Estimates, from a fitted model

For each compound: ML-estimated dielectric constant ε_∞; ML-estimated thermal conductivity λ [W/(cm K)]; ML-estimated Debye temperature [K]
LaAlS3: 6.9, 0.0166, 342
As2FeS4: 9, 0.0213, 255
As0.02N0.98: 1.8, 0.0146, 113
Pr4VBr0.04Cl0.96O8 (#31): 4.0, 0.0165, 346
EuBe2P2: 10, 0.089, 441
MnPbI2Cl2: 5.2, 0.0051, 133
Al0.2716B0.0084In0.04Ga0.68N: 4.8, 0.165, 659
CsCo2F6: 2.4, 0.0188, 288
ZnC12Br2N4: 3.0, 0.0394, 220
ZnI0.42Br1.58: 3.5, 0.0112, 138
Ba3Ge0.06Si0.94O: 14, 0.0059, 212
BaCu3PF13: 2.1, 0.0118, 295
Bi0.21Y0.79VO4: 4.3, 0.0361, 415
CdCl (#216): 4.2, 0.0139, 150
ErNaI4: 3.8, 0.0059, 117
Se0.02Te0.98O2: 5.2, 0.0198, 234
I-42d MgGeP2: 8, 0.213, 397
InCl3: 3.2, 0.0169, 166
Mo3SeO8: 5.6, 0.0345, 298
Sm2Hf2O7: 4.2, 0.0196, 459
SnB2PF13: 2.0, 0.0106, 213
BiCuPO5: 3.8, 0.0233, 351
K2Mn2Sb2O7: 3.4, 0.0207, 322
WI4: 7.1, 0.0134, 107
Cs3PBr8: 3.3, 0.00388, 106
ordered W0.875Mo0.125O2: 7.3, 0.121, 464
CdMoN2 (#186): 12, 0.161, 464
ScVFe4O10: 5.2, 0.0407, 529
K6AlSb3: 6.2, 0.0078, 171
Eu0.8Ba0.2Cd2As2: 14, 0.0190, 221
K2Mo3SO13: 3.5, 0.0159, 284
BeS0.9Se0.1: 5.1, 0.284, 642